# Machine-learning estimates for known or invented materials

BaSe (Pnma)
functional: ML-G0W0 with spin-orbit coupling
estimated electronic band gap: 3.18 eV

beryllium silver nitride (Be6AgN4) (R3m, no. 160)
functional: ML-HSE06
estimated electronic band gap: 0.00 eV